ML estimates for real and hypothetical materials

crystal; space group; functional; modulus of rigidity (G) [GPa]
Ba3MoN4; Pbca; ML-r2SCAN meta-GGA; 21.9
SbTe2AsAu3; Pmm2; ML-r2SCAN+rVV10; 17.6